Within ML-r²SCAN+rVV10, monoclinic Cd25Te8Se5S12 (Pm) is found to have a predicted least direct gap slope with log volume of -1.5 eV.
Within ML-r2SCAN, trigonal sodium zirconium tin oxide Na4Zr2Sn3O12 (P312) is found to have a predicted least direct gap slope with log volume of -5.3 eV.